## glassy HfScAlOxNy (Hf:Sc:Al = 55:23:22, O:N = 65:35)
ML-r²SCAN with HSE06's shift results
remark: a learned potential made the glass; this method failed a lab check
predicted optical band gap Eg from the Tauc plot: 3.69 eV

## glassy Ge7S5Te88
ML-r²SCAN with HSE06's shift results
remark: a learned potential made the glass; this method failed a lab check
predicted optical band gap Eg from the Tauc plot: 0.52 eV

## glassy SiBOxNy (Si:B = 66:34, O:N = 38:62)
ML-r²SCAN with HSE06's shift results
remark: a learned potential made the glass; this method failed a lab check
predicted optical band gap Eg from the Tauc plot: 4.78 eV

## amorphous Hf46Al39Si15 oxide
ML-r²SCAN with HSE06's shift results
remark: a learned potential made the glass; this method failed a lab check
predicted optical band gap Eg from the Tauc plot: 5.83 eV